Rough figures, taken from calculations and perturbed at random.

Q: What is the approximate r²SCAN E(d = 4.57 Å) − E(nearest pair) for q = 0 (lowest found) for the Sr_Zr–Vac_O complex in monoclinic zirconia (P2_1/c)? A: about 1.1 eV.
For the Ca_Y–Zr_Y complex in cubic yttrium oxide, we find the approximate HSE06 association energy for neutral pair from neutral constituents (energy cost of separating the pair) to be about 4.9 eV.
For In for Si in plane 5 (site 1, with 4 Si as neighbours) at a contact of amorphous Ti0.50Si0.50 on Si, sample 10, the n-SBH change expected from approximate r²SCAN (VASP, relaxed, force limit: 0.01, spin orbit: False) is 1.0 eV.
Entry for In in place of Al or Ga at the interface of Al0.25Ga0.75As on GaAs(001) (1.56×10¹⁴ per cm²): approximate r²SCAN ΔE_seg (Al0.25Ga0.75As bulk → interface) = -0.02 eV.
We report the approximate r²SCAN+rVV10 with HSE06 band edges valence band lineup (bottom layer measured from the top layer) for monolayer HfNBr stacked on monolayer SnS (remark: this method failed a lab check: barrier for holes) as 1.62 eV.
Density functional theory with approximate r²SCAN puts the E(d = 4.04 Å) − E(nearest pair) for q = -2 (lowest found) for the N_O–Y_Hf complex in ordered Hf0.5Zr0.5O2 (Pc, an ordered alloy) at -0.12 eV.
Checked the approximate r²SCAN metastable (+1/0) defect level above the top of the valence band for the N_O–Zr_In complex in bixbyite indium oxide (Ia-3) and got 1.10 eV.
Modelling P-421m BaSe3(100) on P63mc InN(0001)A with approximate r²SCAN+rVV10 with HSE06 band edges, one finds that the valence band lineup (film measured from the substrate) is about -0.1 eV.
